Approximate values: calculated results with some random noise added.

Using approximate r²SCAN+rVV10, we find that the unrelaxed work of separation for the Mo(111)–1L InSe interface (remark: the sheet didn't stay whole) is 4.50 J/m².
The approximate HSE06 data give the migration barrier (within the (0 0 1) plane) for Mn migration by the interstitial mechanism in WS2 (P63/mmc, bulk 2H, charge 0, unpaired electrons: 3) (remark: In r2SCAN, at the highest saddle, 1.0 electrons are in levels that lie above the host's conduction edge or under 0.15 eV below it, so they may be the host's, and the defect may not hold this charge there) as about 0.49 eV.
With the approximate r²SCAN (VASP, relaxed, force limit: 0.01) functional, the segregation energy from the bulk for As for Ge in the film (site 2, with 4 Ti, 1 Ge and 1 Si as neighbours) at a contact of amorphous Ti0.62(Si,Ge)0.38 on Si0.5Ge0.5, sample 2 works out to -1.23 eV.
Method: approximate HSE06 + spin-orbit coupling; property: electron barrier from the first layer into the second; structure: the MgSTe (56.25% Te)/InAlSb (6.25% In) interface (substrate: GaSb(110)) (remark: this method failed a lab check: barrier for electrons); value: about -0.18 eV.
In the approximate r²SCAN (VASP, relaxed, force limit: 0.01) description of Ga substituting for Ge in plane 2 (site 5, 3 Ge and 1 Si neighbors) at the a-Ti0.50(Si,Ge)0.50/Si0.5Ge0.5 interface, wide sample 9, the segregation energy from the bulk is -0.32 eV.
Evaluating the binding energy (positive if they attract) (between neutral defects) for a F–N defect pair (F_{O}–N_{O}) in Si2N2O (Cmc2_1, orthorhombic) (remark: the host may rearrange around F_O(0)) with approximate HSE06 gives about 2.7 eV.
Using approximate HSE06, we find that the binding energy (positive if they attract) (Na_Zn(-1) + S_O(+2) → Na_Zn–S_O(+1)) for a Na–S defect pair (Na_{Zn}–S_{O}) in ZnO (remark: a level of Na_Zn may be missing; the host may rearrange around S_O(+2)) is about 1.57 eV.
For a C–C defect pair (C_{O}–C_{O}) in HfO2 (Pca2_1, orthorhombic) (remark: C_O–C_O(+4) may not be converged; a level of C_O–C_O may be missing), we find the approximate HSE06 metastable transition level below conduction band (+5/+4) to be 5.1 eV.
Our approximate r2SCAN estimate of the transition level above valence band (+1/0) for Ga on Si's site next to a vacancy of Si in 4H-SiC (P63mc) (remark: Ga_Si–v_Si(+1) can rearrange into a lower defect; Ga_Si–v_Si(0) can rearrange into a lower defect; Ga_Si–v_Si can rearrange into a lower defect; at or just beyond a band edge in HSE06) is -0.1 eV.
